Estimated by a model fitted to DFT

Calculations on AgGaTe2(110) on top of Rb2PtS2(001) with estimated r²SCAN+rVV10 yield a work of separation per unit area of 0.32 J m-2.

With estimated r²SCAN+rVV10, we obtain for HgPo(100) on top of TiGe2(010) a work of separation per unit area of 1.18 J m-2.

With estimated r²SCAN+rVV10, we obtain for BiO2(111) on top of K2Se3(110) a work of separation per unit area of 0.7 J m-2.

Calculations on Fm-3m La(100) on F-43m GaAs(100) with estimated r²SCAN+rVV10 (remark: this method failed a lab check: work of separation) yield a work of separation per unit area of 3.22 J m-2.

With estimated r²SCAN+rVV10, we obtain for SrMg(100) on top of NbRh3(100) a work of separation per unit area of 3.25 J m-2.

Calculations on PtIn2(111) on top of MgBe2N2(0001) with estimated r²SCAN+rVV10 (remark: this method failed a lab check: work of separation) yield a work of separation per unit area of 0.46 J m-2.

Calculations on the Zn(0001)/MoO2(010) interface with estimated r²SCAN+rVV10 (remark: this method has passed no lab check, and failed one on pairs that react) yield an interface separation energy of 0.67 J m-2.

With estimated r²SCAN+rVV10, we obtain for CuSe2(010) on top of TiAl(101) a work of separation per unit area of 2.12 J m-2.

With estimated r²SCAN+rVV10, we obtain for Cmcm YGe3(021) on Pm-3m TlBr(110) (remark: this method failed a lab check: work of separation) a work of separation per unit area of 0.6 J m-2.

With estimated r²SCAN+rVV10, we obtain for Zr(0001) on TiN(001) (rock salt structure) (remark: this method has passed no lab check, and failed one on pairs that react) an interface separation energy of 3.25 J m-2.

With estimated r²SCAN+rVV10, we obtain for LiZn(111) on top of SnO2(101) (remark: this method failed a lab check: work of separation) a work of separation per unit area of 2.55 J m-2.

Calculations on Pm-3m TbHg(100) on Pm-3m PrCd(100) with estimated r²SCAN+rVV10 yield a work of separation per unit area of 2.59 J m-2.

Calculations on NdS(100) on top of MoSe2(0001) with estimated r²SCAN+rVV10 (remark: this method failed a lab check: work of separation) yield a work of separation per unit area of 0.61 J m-2.

Calculations on YNi2(100) on top of Zn3P2(001) with estimated r²SCAN+rVV10 (remark: this method failed a lab check: work of separation) yield a work of separation per unit area of 2.54 J m-2.

Calculations on Ag(111) on top of ZnWO4(110) with estimated r²SCAN+rVV10 (remark: this method failed a lab check: work of separation) yield a work of separation per unit area of 0.77 J m-2.

With estimated r²SCAN+rVV10, we obtain for Re(10-10) on top of YF3(010) (remark: this method failed a lab check: work of separation) a work of separation per unit area of 0.49 J m-2.